{"compound": "rhombohedral AsH4SrCl3", "space_group": "R3", "method": "ML-r²SCAN shifted to the HSE06 gap with spin–orbit coupling", "refractive index at 589 nm (across c)": 1.74}
{"compound": "hexagonal YAuO3", "space_group": "P63/mmc", "method": "ML-r²SCAN shifted to the HSE06 gap", "refractive index at 589 nm (across c)": 2.25}
{"compound": "tetragonal Ba2SrLa6Mn3S15", "space_group": "I4/mcm", "method": "ML-r²SCAN shifted to the HSE06 gap", "refractive index at 589 nm (across c)": 2.65}
{"compound": "trigonal CaMgMo2N4", "space_group": "P-3m1", "method": "ML-r²SCAN shifted to the HSE06 gap", "refractive index at 589 nm (across c)": 4.48}
{"compound": "tetragonal PbZnCdF6", "space_group": "P42nm", "method": "ML-r²SCAN+U shifted to the HSE06 gap", "refractive index at 589 nm (across c)": 1.64}
{"compound": "rhombohedral Tl2ZrBr6", "space_group": "R-3", "method": "ML-r²SCAN+rVV10 shifted to the HSE06 gap", "refractive index at 589 nm (across c)": 2.27}
{"compound": "trigonal Cs2Ba3MgTa2O10", "space_group": "P-3m1", "method": "ML-r²SCAN shifted to the HSE06 gap", "refractive index at 589 nm (across c)": 1.99}
{"compound": "C16F40Br6Mg4O5", "space_group": "I-4", "method": "ML-r²SCAN+rVV10 shifted to the HSE06 gap", "refractive index at 589 nm (across c)": 1.54}
{"compound": "tetragonal KBaNpS4", "space_group": "I4mm", "method": "ML-r²SCAN+rVV10 shifted to the HSE06 gap", "refractive index at 589 nm (across c)": 2.74}
{"compound": "trigonal strontium hexafluorozirconate", "space_group": "P-31c", "method": "ML-r²SCAN shifted to the HSE06 gap", "refractive index at 589 nm (across c)": 1.43}
{"compound": "trigonal KCdTbCl6", "space_group": "P-31c", "method": "ML-r²SCAN+rVV10 shifted to the HSE06 gap", "refractive index at 589 nm (across c)": 1.73}
{"compound": "Cd2PAt", "space_group": "I-42d", "method": "ML-r²SCAN+rVV10 shifted to the HSE06 gap", "refractive index at 589 nm (across c)": 2.97}
{"compound": "tetragonal CsAt2", "space_group": "I4/mmm", "method": "ML-r²SCAN shifted to the HSE06 gap with spin–orbit coupling", "refractive index at 589 nm (across c)": 1.96}
{"compound": "rhombohedral Ni2(SeO4)3", "space_group": "R-3", "method": "ML-r²SCAN+U shifted to the HSE06 gap", "refractive index at 589 nm (across c)": 1.74}
{"compound": "hexagonal Sc2Ti3O9", "space_group": "P63/m", "method": "ML-r²SCAN shifted to the HSE06 gap", "refractive index at 589 nm (across c)": 2.01}
{"compound": "tetragonal Fr2PbF4", "space_group": "I4/mmm", "method": "ML-r²SCAN shifted to the HSE06 gap with spin–orbit coupling", "refractive index at 589 nm (across c)": 1.69}